Estimated by a model fitted to DFT

MoP(10-10) (P-6m2) on top of FePt(001) (P4/mmm) by ML-estimated r²SCAN+rVV10 -> W_sep 4.33 J m⁻²